Machine-learning estimates, not calculations

[estimated r2SCAN+rVV10] Ti₂N(111) on YGe(010): ideal work of separation = 2.95 J/m²
[estimated r2SCAN+rVV10] Pd₇Se₄(010) on NbIr₃(100): ideal work of separation = 4 J/m²